Estimated by a model fitted to DFT

estimated r²SCAN+rVV10 predicts that Ni₃Se₂(101̄1) (R32) on an Ir(100) (Fm3̄m) substrate has a work of separation of 2.98 J/m².

estimated r²SCAN+rVV10 gives NbIr(100) (P4/mmm) on a MoSi₂(001) (I4/mmm) substrate a work of separation of 4.8 J/m².

estimated r²SCAN+rVV10 gives Pbcn MgNb2O6(100) on P3121 BaZnO2(0001) a work of separation of 1.72 J/m².

estimated r²SCAN+rVV10 predicts that CdS(110) (F4̄3m) on a RbSmS₂(101̄4) (R3̄m) substrate has a work of separation of 0.64 J/m².

estimated r²SCAN+rVV10 gives Pt₃Te₄(0001) (R3̄m) on a Ni₃Sn₄(201̄) (C2/m) substrate a work of separation of 1.06 J/m².

estimated r²SCAN+rVV10 predicts that FeSn(101̄0) (P6/mmm) on a Cd(0001) (P6₃/mmc) substrate has a work of separation of 1.34 J/m².

estimated r²SCAN+rVV10 predicts that Pnma Ca2SiO4(010) on R-3c PrAlO3(01-12) has a work of separation of 2.2 J/m².

estimated r²SCAN+rVV10 predicts that FePt(101) (P4/mmm) on a Co₂B(211) (I4/mcm) substrate has a work of separation of 3.9 J/m².

estimated r²SCAN+rVV10 gives ZrC(100) (Fm3̄m) on a Nb₄O₅(101) (P4₂/nmc) substrate a work of separation of 2.14 J/m².

estimated r²SCAN+rVV10 predicts that LaMg₂(111) (Fd3̄m) on an YSi(001) (Cmcm) substrate has a work of separation of 1.73 J/m².

estimated r²SCAN+rVV10 gives Nb₄O₅(100) (P4₂/nmc) on a LaMg₃(110) (Fm3̄m) substrate a work of separation of 2.4 J/m².

estimated r²SCAN+rVV10 gives WC(101̄0) (P6̄m2) on a LaZn₅(101̄0) (P6/mmm) substrate a work of separation of 3.23 J/m².

estimated r²SCAN+rVV10 predicts that HfB₂(0001) (P6/mmm) on a Na₂PtO₂(011) (Immm) substrate (remark: this method failed a lab check: work of separation) has a work of separation of 1.07 J/m².

estimated r²SCAN+rVV10 gives P-43n Ag3PO4(110) on F-43m SiC(100) a work of separation of 3.57 J/m².

estimated r²SCAN+rVV10 predicts that ScSi(010) (Cmcm) on a PtSe₂(0001) (P3̄m1) substrate has a work of separation of 1.35 J/m².

estimated r²SCAN+rVV10 predicts that Be(0001) (P6₃/mmc) on a LaN(100) (Fm3̄m) substrate (remark: this method failed a lab check: work of separation) has a work of separation of 1.65 J/m².

estimated r²SCAN+rVV10 predicts that CoGe(100) (C2/m) on a W(100) (Pm3̄n) substrate has a work of separation of 4.64 J/m².

estimated r²SCAN+rVV10 gives C2/m Ta2Te3(20-1) on C2/m TaSb2(001) a work of separation of 1.21 J/m².

estimated r²SCAN+rVV10 predicts that NiS(112̄0) (R3m) on a NaInSe₂(101̄4) (R3̄m) substrate (remark: this method failed a lab check: work of separation) has a work of separation of 0.43 J/m².

estimated r²SCAN+rVV10 gives Pd₄S(110) (P4̄2₁c) on an InN(101̄0) (P6₃mc) substrate (remark: this method failed a lab check: work of separation) a work of separation of 2.61 J/m².

estimated r²SCAN+rVV10 gives Fm-3m Ag(110) on F-43m ZnSe(100) (remark: this method failed a lab check: work of separation) a work of separation of 1.07 J/m².

estimated r²SCAN+rVV10 gives NbAs₂(001) (C2/m) on a GdAlO₃(110) (Pnma) substrate (remark: this method failed a lab check: work of separation) a work of separation of 1.68 J/m².

estimated r²SCAN+rVV10 predicts that TiC(001) covered by CuPd(110) (remark: this method has passed no lab check, and failed one on pairs that react) has a work of separation of 2.67 J/m².

estimated r²SCAN+rVV10 gives Cu₃Al(001) (Pmmn) on a PdTe₂(0001) (P3̄m1) substrate a work of separation of 1.41 J/m².